Values estimated by a neural network for real and hypothetical materials (not simulated directly).

ML-DFT-HSE06 run on RbSbSe2 in P-1, No. 2 finished: predicted electronic band gap Eg with SOC included = 2.09 eV
ML-r²SCANh run on MgZn7Ti16O40 in Fmm2, No. 42 finished: predicted electronic band gap Eg with SOC included = 4.06 eV
ML-DFT-r2SCAN run on Ra2ReO5(OH) in Cm, No. 8 finished: predicted electronic band gap Eg with SOC included = 2.71 eV
ML-DFT-HSE06 run on Li14MgSi4 in I-42d, No. 122 finished: predicted electronic band gap Eg with SOC included = 0.37 eV
ML-DFT-r2SCAN run on Sc6Ir5 in I4/mmm, No. 139 finished: predicted electronic band gap Eg with SOC included = 0.00 eV
ML-DFT-HSE06 run on Ba4AcAsSe4 in I4/m, No. 87 finished: predicted electronic band gap Eg with SOC included = 1.42 eV
ML-r²SCAN+rVV10 run on Sc3In2Bi3Te6S6 in Pmm2 finished: predicted electronic band gap Eg with SOC included = 0.57 eV
ML-DFT-r2SCAN run on Rb2Rh3O4 in Fmmm, No. 69 finished: predicted electronic band gap Eg with SOC included = 0.02 eV